RT ML-estimated T_m of Nd6TeO12 (R-3): 3053 kelvins

In what follows, the ML-estimated formation enthalpy of As3Ho4 is taken as -1.45 eV/atom.